We used a machine-learned model to estimate what the named method would give for every value below; these are not calculations or measurements. Some random noise has been added.

With ML-estimated HSE06, the binding energy (neutral pair relative to its separate neutral parts, positive if bound) for the Ru interstitial and a single Al interstitial side by side in bulk 2H-WSe2 is 1.12 eV.
If ML-estimated HSE06 is used for the Ag interstitial immediately neighbouring the Li interstitial in rutile GeO2, the resulting neutral-pair binding energy is about 1.2 eV.
Density functional theory with ML-estimated HSE06 puts the binding energy for a complex of the Cl interstitial and Zn at a site normally held by W at nearest-neighbour separation in WSe2 (P63/mmc) (remark: all defects neutral) at 0.7 eV.
Here the binding energy (drop in energy from two distant neutral defects to one neutral pair) for the first-neighbour pair formed by a vacant N site and substitutional Sb on the N site in cubic BN is given by ML-estimated HSE06 as 2.53 eV.
